The room-temperature ML-estimated elastic constant C13 of Ca2Cl6Zn comes to 21 GPa.